Estimates, from a fitted model

Columns: ML-estimated bandgap [electron volts]; ML-estimated average atomic volume [Å³]
Li3FeNi6N6: 0.62 10.11
PdWO4: 1.69 12.27
GdBSeO2 (Cmc21): 3.30 18.55
AgSe: 0.82 22.7
EuVSe1.8S0.2O8: 2.49 13.47
BiMoO4H: 2.09 12.85
Ga1.6Nd0.4O3: 4.59 12.28
K0.64Al0.16Fe1.6Se2: 0.68 23.7